YLuO₃/PbHfO₃ heterojunction (substrate: KTaO₃(001))
functional: an ML model of a dielectric-dependent hybrid + spin-orbit coupling
remark: this method failed a lab check
valence-band offset (YLuO₃ minus PbHfO₃): -0.3 eV